Rough figures, taken from calculations and perturbed at random.

The approximate r2SCAN prediction for the segregation energy at the deepest site of C in the Cu matrix (T = 700 K) is about -1.0 eV.
The short answer is that the approximate r2SCAN segregation energy at the deepest site for Y in the Cu matrix (T = 450 K) is about -1.6 eV.
At the approximate r2SCAN level, the segregation energy at the deepest site for Tl in the Au matrix (T = 450 K) is -0.49 eV.
For reference, the approximate r2SCAN segregation energy at the deepest site for Ti in the Ru matrix (T = 650 K) is about -0.30 eV.
Question: For Zn in the Ir matrix (T = 900 K), what is the segregation energy at the deepest site in approximate r2SCAN? Answer: -0.4 eV.
With exchange and correlation described by approximate r2SCAN, the segregation energy at the deepest site for Sr in Pd at 400 K is -1.23 eV.
Entry for In in the Co matrix (T = 800 K): approximate r2SCAN segregation energy at the deepest site = about -1.4 eV.
Based on approximate r2SCAN, the segregation energy at the deepest site for Ir in the Cu matrix (T = 750 K) is estimated at -0.2 eV.
Property: segregation energy at the deepest site; system: Ru in the Al matrix (T = 750 K); approximate r2SCAN value: about -0.2 eV.
The table lists the approximate r2SCAN segregation energy at the deepest site for Sb in the Mo matrix (T = 400 K) as about -1.47 eV.
The approximate r2SCAN segregation energy at the deepest site for Sc in the W matrix (T = 550 K) is -0.63 eV.
Here the segregation energy at the deepest site for Al in the W matrix (T = 400 K) is given by approximate r2SCAN as about -0.75 eV.
The approximate r2SCAN prediction for the segregation energy at the deepest site of Ti in Ni at 900 K is -0.6 eV.
Approximate r2SCAN predicts the segregation energy at the deepest site for Pd in Rh at 450 K to be about -0.44 eV.
For a system consisting of Co in the Ir matrix (T = 500 K), the approximate r2SCAN segregation energy at the deepest site is about -0.55 eV.
For Y in the Cu matrix (T = 450 K), the segregation energy at the deepest site expected from approximate r2SCAN is -1.8 eV.
The approximate r2SCAN functional places the segregation energy at the deepest site for H in hcp Co at 550 K at 0.19 eV.
Approximate r2SCAN segregation energy at the deepest site for Si in the Pt matrix (T = 450 K): about -1.4 eV.
